Learned estimates of DFT results for materials that may not exist (not calculations).

ML-r2SCAN predicts that tetragonal Rh2TiSn in P4/mmm has a light transmittance τ_v of a 10 nm layer of 20.1 %.
ML-r2SCAN gives tetragonal TiGaAl2 in I4/mmm a light transmittance τ_v of a 10 nm layer of 16.4 %.
ML-r2SCAN gives tetragonal Sr2NiPN in P4/mmm a light transmittance τ_v of a 10 nm layer of 59.0 %.
ML-r2SCAN gives hexagonal Y3Ge3Au2 in P-62m a light transmittance τ_v of a 10 nm layer of 24.7 %.
ML-r2SCAN predicts that monoclinic YHf in Cm has a light transmittance τ_v of a 10 nm layer of 21.3 %.
ML-r2SCAN predicts that hexagonal Ta4AlGe2Te in P-6m2 has a light transmittance τ_v of a 10 nm layer of 26.5 %.
ML-r2SCAN predicts that trigonal Mn4FeRu5 in P31m has a light transmittance τ_v of a 10 nm layer of 12.6 %.
ML-r2SCAN+rVV10 predicts that USbCa in P4/nmm has a light transmittance τ_v of a 10 nm layer of 43.0 %.
ML-r2SCAN predicts that triclinic LaAuGaSi2 in P1 has a light transmittance τ_v of a 10 nm layer of 19.1 %.
ML-r2SCAN predicts that orthorhombic CaPb2 in Cmcm has a light transmittance τ_v of a 10 nm layer of 27.1 %.
ML-r2SCAN+rVV10 gives trigonal Ba2NdN2 in P-3m1 a light transmittance τ_v of a 10 nm layer of 56.3 %.
ML-r2SCAN gives V4SiC2Sb in P-6m2 a light transmittance τ_v of a 10 nm layer of 26.5 %.
ML-r2SCAN predicts that monoclinic ThZr5Ni2 in Cm has a light transmittance τ_v of a 10 nm layer of 20.0 %.
ML-r2SCAN predicts that Ca7Ni14Pt3 in Cmmm has a light transmittance τ_v of a 10 nm layer of 27.5 %.
ML-r2SCAN predicts that IrCo2Ca in P4/mmm has a light transmittance τ_v of a 10 nm layer of 22.2 %.
ML-r2SCAN gives cubic VFe4Ag in F-43m a light transmittance τ_v of a 10 nm layer of 20.0 %.
ML-r2SCAN predicts that rhombohedral Hf2TiMnW2Se12 in R3m has a light transmittance τ_v of a 10 nm layer of 43.9 %.
ML-r2SCAN gives monoclinic MnIrRuZn in C2/m a light transmittance τ_v of a 10 nm layer of 12.3 %.
ML-r2SCAN gives monoclinic V8BN2 in C2/m a light transmittance τ_v of a 10 nm layer of 16.5 %.
ML-r2SCAN gives rhombohedral Y2Zn7 in R-3m a light transmittance τ_v of a 10 nm layer of 27.7 %.
ML-r2SCAN gives Ca2RhZn2 in Immm a light transmittance τ_v of a 10 nm layer of 34.4 %.
ML-r2SCAN+rVV10 gives monoclinic Sc5S6 in C2/m a light transmittance τ_v of a 10 nm layer of 86.5 %.
ML-r2SCAN+rVV10 gives tetragonal MnGeAsAl in P4/nmm a light transmittance τ_v of a 10 nm layer of 22.8 %.
ML-r2SCAN gives tetragonal V4Sn in I4/mmm a light transmittance τ_v of a 10 nm layer of 16.6 %.
ML-r2SCAN gives La2Zn2Ga4PtSe in P3m1 a light transmittance τ_v of a 10 nm layer of 24.6 %.
ML-r2SCAN predicts that rhombohedral Y4Rh9Si5 in R-3m has a light transmittance τ_v of a 10 nm layer of 24.4 %.
ML-r2SCAN gives cubic MnAl10Ag2IrAu in Fm-3m a light transmittance τ_v of a 10 nm layer of 32.9 %.
ML-r2SCAN predicts that tetragonal In8PbSn2 in I4/mmm has a light transmittance τ_v of a 10 nm layer of 13.3 %.
ML-r2SCAN gives cubic Y2Zr6Cu3NiSn in Fm-3m a light transmittance τ_v of a 10 nm layer of 26.9 %.
ML-r2SCAN gives monoclinic BaAlAg14Pd3 in C2/m a light transmittance τ_v of a 10 nm layer of 39.8 %.
ML-r2SCAN predicts that Ta3Er3Rh2 in P-31m has a light transmittance τ_v of a 10 nm layer of 20.8 %.
ML-r2SCAN gives hexagonal Ni2IrGe in P63/mmc a light transmittance τ_v of a 10 nm layer of 20.4 %.